compound; symmetry; method; volume [Å³ per atom]
Cl₁₂Rb₄RhS; P4/mmm, No. 123; ML-r2SCAN+rVV10; 27.1